Approximate values from a learned model for known or invented materials:

When an AuZn contact on InAlAs2(001) is calculated with ML-r²SCAN with HSE06 band edges (remark: this method failed a lab check), the electron barrier is 0.72 eV. We ran ML-r²SCAN with HSE06 band edges on a CoSn2 contact on In2AsP(110) (remark: this method failed a lab check) and found that its electron barrier is -0.01 eV. We ran ML-r²SCAN with HSE06 band edges on a V5Si3 contact on F-terminated diamond(111) (remark: this method failed a lab check) and found that its electron barrier is 0.74 eV. We ran ML-r²SCAN with HSE06 band edges on a Gd5Si3 contact on AlN(000-1) (remark: this method failed a lab check; 4f levels left out) and found that its electron barrier is 2.66 eV.